Output of a DFT surrogate for possibly hypothetical materials:

We ran ML-r2SCAN on Hf4Mn6S3O2 in Pmmm and found that its average phonon wavenumber is 222 cm^-1.
When Na<sub>15</sub>Hf<sub>6</sub>BiF<sub>42</sub> in F222 is calculated with ML-HSE06, the electronic polarizability α<sub>e</sub> is 37.6 Å³ per formula unit.
When Y<sub>2</sub>Pd<sub>4</sub>CuGe<sub>3</sub> in I-42m is calculated with ML-r2SCAN, the −ε′/ε″ (633 nm) is 0.48.
When Tl2Te2Pt2O9 in R3 is calculated with ML-r2SCAN, the vibrational free energy at 600 K is -93 meV/atom.